Estimated by a model fitted to DFT

With ML-estimated HSE06, we obtain for a nearest-neighbor pair of K in place of one Hf atom and C in place of one Hf atom in monoclinic HfO2 (remark: shallow levels aren't counted) a +1/0 ionization level above the VBM of 0.98 eV.